Estimates, from a fitted model

For each compound: ML-estimated Debye temperature [K]; ML-estimated formation enthalpy [eV/atom]; ML-estimated room-temperature thermal conductivity [W/(cm K)]
CrGeO3 [R-3]: 515 -2.07 0.085
InTe3 (indium telluride): 146 -0.24 0.0214
Y15Ni6C3N16: 440 -1.35 0.086
Cr-Ru compound Cr0.63Ru0.37: 460 0.04 0.147
Ga2AlC0.75N0.25: 448 -0.18 0.057
LaNi2P0.32Ge1.68: 326 -0.75 0.138
AlRh2S2 (aluminum rhodium sulfide): 347 -0.75 0.062
BaSrHf2O6 (barium strontium hafnium oxide): 474 -3.72 0.0395
Hf-Zr compound Hf0.4Zr0.6: 245 -0.06 0.208
NReO [P-62m]: 432 -0.68 0.303
Al2TeMo3: 329 -0.22 0.064
Li2Ge (lithium germanide) [Fm-3m]: 403 -0.36 0.164
Ca3Eu3Zn6Ag6P10: 270 -0.73 0.0137
Re-Mo compound Re0.18Mo0.82 [Im-3m]: 427 -0.02 0.61
Ba0.89Ir3.98Rh0.02Sb12 (barium iridium rhodium antimonide): 246 -0.45 0.0323
Ti0.86Nb0.14Se2 (titanium niobium selenide): 231 -1.17 0.0266
Gd3Si4 (gadolinium silicide): 355 -0.77 0.068
K6CeRu4O18 (potassium cerium ruthenium oxide): 262 -1.68 0.0176
Ag3Zn2TaO6 (silver zinc tantalum oxide) [C2/m]: 285 -1.54 0.0190
BaMnS2 (barium manganese sulfide): 253 -1.76 0.0173
Cs2BaO2: 149 -1.88 0.0098
TiNbSbN3: 468 -0.95 0.072
PdIr3O (palladium iridium oxide): 279 -0.08 0.251
Pr3ZrSb5: 235 -1.16 0.086